Machine-learning estimates, not calculations

crystal & space group & system & method & result \\
\hline
bixbyite In2O3 & - & nearest-neighbor pair of interstitial O and C at an O site & estimated HSE06 & binding energy (positive if they attract) (C_O(+4) + O_i(0) → C_O–O_i(+4)) 3.01 eV \\
zinc-blende GaP & - & C on P's site next to interstitial Co & estimated HSE06 & binding energy evaluated at mid-gap 0.68 eV \\
sinoite (Si2N2O) & - & complex of Ba at a Si site and interstitial H & ML-HSE06 & charge-neutral pair binding energy 4.8 eV \\
diamond cubic Si & - & Fe_i-Si_i pair & surrogate HSE06 & binding energy at E_F = the valence band's top 0.1 eV \\
4H-SiC & - & nearest-neighbour pair of Sn on the C sublattice and the F_i defect & estimated HSE06 & complex binding energy with E_F at the conduction band's bottom 0.51 eV \\
β-Ga2O3 & - & vacancy of O next to interstitial Cu & ML-HSE06 & neutral complex dissociation energy 0.96 eV \\
monoclinic ZrO2 & P21/c & nearest-neighbor pair of a vacant Zr site and a Sr atom occupying a Zr site & surrogate HSE06 & binding energy for Sr_Zr(-2) + v_Zr(-2) → Sr_Zr–v_Zr(-4) 0.74 eV \\
diamond-cubic Ge & - & nearest-neighbor pair of Cl replacing a Ge atom and substitutional As on the Ge sublattice & ML-predicted HSE06 & binding energy (positive if they attract) (Fermi level at the conduction band's bottom) 1.33 eV \\
rock-salt MgO & - & N at a site normally held by O paired with C at a site normally held by O at nearest-neighbour distance & estimated HSE06 & charge-conserving binding energy for C_O(0) + N_O(-1) → C_O–N_O(-1) 0.79 eV \\
CuAu-I ordered InGaAs2 & P-4m2 & Li on Ga's site next to Y on Ga's site, an ordered alloy & ML-HSE06 & binding energy (attraction positive) for Li_Ga(-1) + Y_Ga(0) → Li_Ga–Y_Ga(-1) 0.12 eV \\
wurtzite GaN & P63mc & C-on-Ga substitution and an interstitial Li atom on neighbouring sites & estimated HSE06 & binding energy (positive if they attract) (C_Ga(+1) + Li_i(+1) + 2 e⁻ → C_Ga–Li_i(0)) 0.95 eV \\
monoclinic HfO2 & P21/c & Co_i-H_i complex & ML-HSE06 & reaction energy gain for Co_i(+2) + H_i(+1) → Co_i–H_i(+3) -0.35 eV \\